ML estimates for materials that may not exist

CuDy3GeSe7 (P6_3), As_Se defect, at the chemical potential limit most favorable to the defect by ML-r²SCAN with HSE06 band edges (remark: further charges may be stable) -> defect formation enthalpy with the Fermi energy at midgap 1.13 eV